Estimated by a model fitted to DFT

{"compound": "cubic HfC(100)/hexagonal LaZn5(10-10) junction", "method": "ML-predicted r²SCAN+rVV10", "ideal work of separation (W_sep) [J m⁻²]": 2.19}
{"compound": "TiN(001)/SrO(110)", "method": "ML-predicted r²SCAN+rVV10", "remark": "this method failed a lab check: a work of adhesion's change between two substrates", "separation work [J m⁻²]": 1.4}
{"compound": "Pt(001)/Ru-ended RuSi(111)", "method": "ML-predicted r²SCAN+rVV10", "remark": "this method has passed no lab check, and failed one on pairs that react", "separation work [J m⁻²]": 4}
{"compound": "Sr(001)/N-ended Ta2N(0001)", "method": "ML-predicted r²SCAN+rVV10", "remark": "this method has passed no lab check, and failed one on pairs that react", "separation work [J m⁻²]": 1.84}
{"compound": "hexagonal Mg(10-11)/C15 NdMg2(111) junction", "method": "ML-predicted r²SCAN+rVV10", "ideal work of separation (W_sep) [J m⁻²]": 1.64}
{"compound": "tetragonal V3B2(100)/tetragonal Pd4S(110) junction", "method": "ML-predicted r²SCAN+rVV10", "ideal work of separation (W_sep) [J m⁻²]": 4.55}
{"compound": "tetragonal Ti3Ge(101)/tetragonal FePt(100) junction", "method": "ML-predicted r²SCAN+rVV10", "ideal work of separation (W_sep) [J m⁻²]": 4.77}
{"compound": "CsCl-type NdCd(110)/orthorhombic perovskite NaMgF3(010) junction", "method": "ML-predicted r²SCAN+rVV10", "remark": "this method failed a lab check: work of separation", "ideal work of separation (W_sep) [J m⁻²]": 0.73}
{"compound": "rhombohedral GeSb2Te4(0001)/cubic CeO2(110) junction", "method": "ML-predicted r²SCAN+rVV10", "ideal work of separation (W_sep) [J m⁻²]": 0.4}
{"compound": "P4/nmm TaMoN(001) on C2/m Nb2Se(100)", "method": "ML-predicted r²SCAN+rVV10", "ideal work of separation (W_sep) [J m⁻²]": 1.57}
{"compound": "cubic MgPd(110)/SiC(100) (F-43m) junction", "method": "ML-predicted r²SCAN+rVV10", "remark": "this method failed a lab check: work of separation", "ideal work of separation (W_sep) [J m⁻²]": 3.86}
{"compound": "P63/mmc Ti2AlN(0001) on F-43m CdS(110)", "method": "ML-predicted r²SCAN+rVV10", "remark": "this method failed a lab check: work of separation", "ideal work of separation (W_sep) [J m⁻²]": 2.83}
{"compound": "tetragonal NbAs(101)/C15 PrMg2(110) junction", "method": "ML-predicted r²SCAN+rVV10", "ideal work of separation (W_sep) [J m⁻²]": 2.69}
{"compound": "hexagonal V2AlC(0001)/tetragonal Nb3Si2(111) junction", "method": "ML-predicted r²SCAN+rVV10", "ideal work of separation (W_sep) [J m⁻²]": 4.71}
{"compound": "Rh(111)/LaPO4(001)", "method": "ML-predicted r²SCAN+rVV10", "remark": "this method failed a lab check: a work of adhesion's change between two substrates", "separation work [J m⁻²]": 0.94}
{"compound": "hcp Os(10-11)/hexagonal TaB2(10-11) junction", "method": "ML-predicted r²SCAN+rVV10", "ideal work of separation (W_sep) [J m⁻²]": 4.64}
{"compound": "Fm-3m HfC(100) on P63/mmc C(0001)", "method": "ML-predicted r²SCAN+rVV10", "ideal work of separation (W_sep) [J m⁻²]": 0.48}
{"compound": "monoclinic Ba3As14(010)/B1 KI(110) junction", "method": "ML-predicted r²SCAN+rVV10", "ideal work of separation (W_sep) [J m⁻²]": 0.32}
{"compound": "hexagonal V2AlC(0001)/antifluorite K2Te(111) junction", "method": "ML-predicted r²SCAN+rVV10", "remark": "this method failed a lab check: work of separation", "ideal work of separation (W_sep) [J m⁻²]": 1.03}
{"compound": "Mo(110)/VSi2(0001)", "method": "ML-predicted r²SCAN+rVV10", "remark": "this method has passed no lab check, and failed one on pairs that react", "separation work [J m⁻²]": 5}
{"compound": "α-W(110)/tetragonal MgAs4(101) junction", "method": "ML-predicted r²SCAN+rVV10", "remark": "this method failed a lab check: work of separation", "ideal work of separation (W_sep) [J m⁻²]": 2.48}
{"compound": "Rh(001)/CoSi(001)", "method": "ML-predicted r²SCAN+rVV10", "remark": "this method has passed no lab check, and failed one on pairs that react", "separation work [J m⁻²]": 4.41}
{"compound": "orthorhombic Cr3C2(001)/cubic SnF3(100) junction", "method": "ML-predicted r²SCAN+rVV10", "remark": "this method failed a lab check: work of separation", "ideal work of separation (W_sep) [J m⁻²]": 1.11}
{"compound": "hexagonal Hf2S(10-12)/tetragonal Ti5Se4(110) junction", "method": "ML-predicted r²SCAN+rVV10", "ideal work of separation (W_sep) [J m⁻²]": 2.18}